Estimates, from a fitted model

# ML-estimated C11 [gigapascals]
NiNb2: 278
Ga0.8Co6.32W0.8096Mo0.0704: 274
EuHO: 116
Pr2Te2Se: 94